Estimates for ideal, clean interfaces

estimated r2SCAN+rVV10 run on P213 CoSi(100) on Pnma AlO2H(100) (remark: this method failed a lab check: work of separation) finished: separation work = 0.62 J m⁻²
estimated r2SCAN+rVV10 run on P4/mbm Nb3B2(110) on I4/mcm Ta2Ni(110) finished: separation work = 5.44 J m⁻²
estimated r2SCAN+rVV10 run on orthorhombic Hf₃AlN(001) with a TaN(101̄0) (P6̄2m) overlayer finished: separation work = 4.22 J m⁻²
estimated r2SCAN+rVV10 run on cubic TiNiSn(100) with a fcc Pb(111) overlayer (remark: this method failed a lab check: work of separation) finished: separation work = 1.72 J m⁻²
estimated r2SCAN+rVV10 run on rutile IrO₂(110) with a cubic HfRu(110) overlayer finished: separation work = 4.58 J m⁻²
estimated r2SCAN+rVV10 run on Ag(001)/W₅Si₃(101) (remark: this method has passed no lab check, and failed one on pairs that react) finished: ideal work of separation (W_sep) = 2.5 J m⁻²
estimated r2SCAN+rVV10 run on Cmcm DyCl3(001) on Fd-3m MgAl2O4(100) finished: separation work = 0.9 J m⁻²
estimated r2SCAN+rVV10 run on P63/mmc Cd(0001) on Pnma HfSi(210) finished: separation work = 1.42 J m⁻²
estimated r2SCAN+rVV10 run on hexagonal TaS₂(0001) with an orthorhombic LaRh(111) overlayer finished: separation work = 1.93 J m⁻²
estimated r2SCAN+rVV10 run on ferroelectric orthorhombic ZrO₂(210) with an antifluorite K₂Te(111) overlayer finished: separation work = 0.83 J m⁻²
estimated r2SCAN+rVV10 run on TiSi₂(021) (Cmcm) with an orthorhombic NiGe(101) overlayer finished: separation work = 2.99 J m⁻²
estimated r2SCAN+rVV10 run on cubic TiIr₃(110) with a cubic LuRh₂(100) overlayer finished: separation work = 4.64 J m⁻²
estimated r2SCAN+rVV10 run on Pnma Cr3C2(001) on P21/c Co2Al9(001) finished: separation work = 3.94 J m⁻²
estimated r2SCAN+rVV10 run on I4/m Nb5Te4(110) on Fm-3m PaN(100) finished: separation work = 1.45 J m⁻²
estimated r2SCAN+rVV10 run on bcc Cs(110) with a MAX-phase Ti₂GaN(0001) overlayer finished: separation work = 0.82 J m⁻²
estimated r2SCAN+rVV10 run on tetragonal Pd₄Se(001) with a bcc Cr(100) overlayer finished: separation work = 4.01 J m⁻²